## amorphous Si-Y-Mg-O-N (cation ratio Si:Y:Mg = 81:12:7, N/(N+O) = 0.23)
ML-r2SCAN+rVV10 results
remark: a learned potential made the glass
formation energy per atom (E_form): -2.6 eV per atom

## Ag5BiO4 (P21/c)
ML-r²SCAN results
static dielectric constant: 15